ML estimates for materials that may not exist:

We ran ML-r2SCAN+rVV10 on the CaS(100) [Fm3̄m]/CaO(100) [Fm3̄m] interface (remark: this method failed a lab check) and found that its work of separation per unit area is 0.51 J/m^2. We ran ML-r2SCAN+rVV10 on Fd-3m PrPt2(111) on I4/mcm Hf2Ge(112) (remark: this method failed a lab check) and found that its work of separation per unit area is 3.52 J/m^2. We ran ML-r2SCAN+rVV10 on the Co(100) [Fm3̄m]/Co(100) [Fm3̄m] interface, coincidence cell 3 (remark: this method failed a lab check) and found that its work of separation per unit area is 4.96 J/m^2. When the As(0001) [R3̄m]/Cu₂O(110) [Pn3̄m] interface is calculated with ML-r2SCAN+rVV10 (remark: this method failed a lab check), the work of separation per unit area is 0.97 J/m^2.